Properties predicted by machine learning for materials that may not exist (not calculations)

Th2TaO4 [P21/c, monoclinic] was studied in ML-r2SCAN+rVV10, where its formation energy equals -3.3 eV atom⁻¹.

Within ML-r2SCAN+U, MnSn3(PO4)4 [Pm] is found to have a formation energy of -2.2 eV atom⁻¹.

Within ML-r2SCAN+U+rVV10, Ti6CdHg2Br6Cl3 [P-1, triclinic] is found to have a formation energy of -1.2 eV atom⁻¹.

SrCu11Ga [P-3m1, trigonal] was studied in ML-r2SCAN, where its formation energy equals 0.0 eV atom⁻¹.